Within ML-HSE06 + SOC, In₀.₈₁₂₅Ga₀.₁₈₇₅As₀.₀₆₂₅P₀.₉₃₇₅/Si on In₀.₄₃₇₅Al₀.₅₆₂₅As₀.₅P₀.₅(001) (remark: this method failed a lab check) is found to have a hole barrier from the first layer into the second of -0.27 eV.
Within ML-HSE06 + SOC, ZnSe/In₀.₃₇₅Al₀.₂₅Ga₀.₃₇₅As on ZnS₀.₅Se₀.₅(001) (remark: this method failed a lab check) is found to have a hole barrier from the first layer into the second of -0.98 eV.
Within ML-HSE06 + SOC, Si₁₋ₓGeₓ (x = 0.96875)/Hg₀.₅Zn₀.₅S₀.₉₃₇₅Se₀.₀₆₂₅ on Si₀.₇₅Ge₀.₂₅(001) (remark: this method failed a lab check) is found to have a hole barrier from the first layer into the second of 1.41 eV.
Within ML-HSE06 + SOC, InₓGa₁₋ₓAs (x = 0.5)/In₀.₇₅Al₀.₁₈₇₅Ga₀.₀₆₂₅As₀.₇₅Sb₀.₂₅ on InSb(001) (remark: this method failed a lab check) is found to have a hole barrier from the first layer into the second of 0.08 eV.
GaAs0.1875P0.8125/AlAs0.5P0.5 on Al0.5625Ga0.4375As(001) was studied in ML-HSE06 + SOC (remark: this method failed a lab check), where its hole barrier from the first layer into the second equals 0.52 eV.
Within ML-HSE06 + SOC, In₀.₆₂₅Ga₀.₃₇₅As₀.₉₃₇₅P₀.₀₆₂₅/InP on In₀.₆₂₅Al₀.₃₇₅As(001) (remark: this method failed a lab check) is found to have a hole barrier from the first layer into the second of 0.40 eV.
In₀.₆₂₅Al₀.₃₇₅As₀.₈₁₂₅P₀.₁₈₇₅/In₀.₂₅Al₀.₇₅As₀.₅Sb₀.₅ on InP(001) was studied in ML-HSE06 + SOC (remark: this method failed a lab check), where its hole barrier from the first layer into the second equals -0.44 eV.
AlAs/In₀.₀₆₂₅Al₀.₇₅Ga₀.₁₈₇₅Sb on In₀.₇₅Al₀.₂₅As(001) was studied in ML-HSE06 + SOC (remark: this method failed a lab check), where its hole barrier from the first layer into the second equals -0.81 eV.
In₀.₀₆₂₅Al₀.₃₁₂₅Ga₀.₆₂₅Sb/AlSb on InAs(001) was studied in ML-HSE06 + SOC (remark: this method failed a lab check), where its hole barrier from the first layer into the second equals 0.34 eV.
In₀.₅Al₀.₅As₀.₃₇₅Sb₀.₆₂₅/AlAs on In₀.₀₆₂₅Al₀.₉₃₇₅As(001) was studied in ML-HSE06 + SOC (remark: this method failed a lab check), where its hole barrier from the first layer into the second equals 1.29 eV.
Within ML-HSE06 + SOC, Al₀.₆₈₇₅Ga₀.₃₁₂₅P₀.₂₅Sb₀.₇₅/HgₓZn₁₋ₓSe (x = 0.5) on InP(001) (remark: this method failed a lab check) is found to have a hole barrier from the first layer into the second of 0.79 eV.
Zn₀.₁₂₅Mg₀.₈₇₅S₀.₆₈₇₅Te₀.₃₁₂₅/ZnS₁₋ₓTeₓ (x = 0.75) on GaSb(001) was studied in ML-HSE06 + SOC (remark: this method failed a lab check), where its hole barrier from the first layer into the second equals -0.84 eV.
Within ML-HSE06 + SOC, AlP0.25Sb0.75/AlSb on In0.277Al0.723As(110) (remark: this method failed a lab check) is found to have a hole barrier from the first layer into the second of -0.30 eV.
Within ML-HSE06 + SOC, Al₀.₅₆₂₅Ga₀.₄₃₇₅As₀.₁₈₇₅Sb₀.₈₁₂₅/HgₓCd₁₋ₓTe (x = 0.6875) on In₀.₅Ga₀.₅Sb(110) (remark: this method failed a lab check) is found to have a hole barrier from the first layer into the second of 0.01 eV.
Ge/ZnₓMg₁₋ₓS (x = 0.1875) on InP(001) was studied in ML-HSE06 + SOC (remark: this method failed a lab check), where its hole barrier from the first layer into the second equals 2.40 eV.
GaAs₁₋ₓSbₓ (x = 0.6875)/AlAs₁₋ₓSbₓ (x = 0.625) on InAs(001) was studied in ML-HSE06 + SOC (remark: this method failed a lab check), where its hole barrier from the first layer into the second equals 0.51 eV.
Zn₀.₆₂₅Mg₀.₃₇₅S₀.₆₂₅Se₀.₃₇₅/AlₓGa₁₋ₓAs (x = 0.75) on GaAs(001) was studied in ML-HSE06 + SOC (remark: this method failed a lab check), where its hole barrier from the first layer into the second equals -1.26 eV.
InAs₁₋ₓSbₓ (x = 0.1875)/In₀.₆₂₅Al₀.₃₁₂₅Ga₀.₀₆₂₅As₀.₈₁₂₅Sb₀.₁₈₇₅ on GaSb(001) was studied in ML-HSE06 + SOC (remark: this method failed a lab check), where its hole barrier from the first layer into the second equals 0.13 eV.
In₀.₀₆₂₅Ga₀.₉₃₇₅As₀.₆₈₇₅Sb₀.₃₁₂₅/In₀.₇₅Ga₀.₂₅As₀.₂₅P₀.₇₅ on InP(001) was studied in ML-HSE06 + SOC (remark: this method failed a lab check), where its hole barrier from the first layer into the second equals 0.58 eV.
Within ML-HSE06 + SOC, InAs₁₋ₓSbₓ (x = 0.1875)/AlAs on GaSb(001) (remark: this method failed a lab check) is found to have a hole barrier from the first layer into the second of 0.40 eV.
Within ML-HSE06 + SOC, In₀.₃₁₂₅Ga₀.₆₈₇₅As₀.₈₇₅P₀.₁₂₅/AlAs₁₋ₓSbₓ (x = 0.375) on GaP₀.₉₃₇₅Sb₀.₀₆₂₅(001) (remark: this method failed a lab check) is found to have a hole barrier from the first layer into the second of -0.08 eV.
Within ML-HSE06 + SOC, In0.875Al0.125As0.375P0.625/GaAs0.625Sb0.375 on GaAs(001) (remark: this method failed a lab check) is found to have a hole barrier from the first layer into the second of -0.66 eV.
Within ML-HSE06 + SOC, In0.1875Ga0.8125As/Al0.125Ga0.875As0.8125Sb0.1875 on InP(110) (remark: this method failed a lab check) is found to have a hole barrier from the first layer into the second of -0.11 eV.
Within ML-HSE06 + SOC, In₀.₂₅Al₀.₅₆₂₅Ga₀.₁₈₇₅As₀.₃₁₂₅Sb₀.₆₈₇₅/GaAs₁₋ₓSbₓ (x = 0.75) on InP(001) (remark: this method failed a lab check) is found to have a hole barrier from the first layer into the second of -0.21 eV.